Output of a DFT surrogate (not calculations):

ML-r2SCAN+rVV10 and r2SCAN run on monoclinic ordered AgInTe1.5S0.5 [#5] finished: largest longitudinal open-circuit electric field per unit uniaxial stress = 48 mV m/N
ML-r2SCAN+rVV10 and r2SCAN run on hexagonal Ba3Ca3As4P2 [#189] finished: largest longitudinal open-circuit electric field per unit uniaxial stress = 18 mV m/N
ML-r²SCAN run on CaY2SnS6 [R3] finished: largest longitudinal open-circuit electric field per unit uniaxial stress = 40 mV m/N
ML-PBEsol+U run on tetragonal TiTaO4 (titanium tantalum oxide) [#109] finished: largest longitudinal open-circuit electric field per unit uniaxial stress = 7 mV m/N
ML-r2SCAN+rVV10 and r2SCAN run on cubic ordered In0.875Al0.125As [#216] finished: largest longitudinal open-circuit electric field per unit uniaxial stress = 8 mV m/N
ML-r²SCAN run on cubic CeNiSb (cerium nickel antimonide) [#216] finished: largest longitudinal open-circuit electric field per unit uniaxial stress = 22 mV m/N
ML-r²SCAN run on orthorhombic Y2GeO4 [#40] finished: largest longitudinal open-circuit electric field per unit uniaxial stress = 99 mV m/N
ML-r2SCAN+U and HSE06 run on triclinic NaDyCaWO6 [#1] finished: largest longitudinal open-circuit electric field per unit uniaxial stress = 25 mV m/N